Estimates, from a fitted model

Mg0.9Mn0.1Sc2Se4 (ML-estimated band gap: 2.42 electron volts)
The room-temperature ML-estimated band gap in In2MgSe2S2 is 2.2 electron-volts.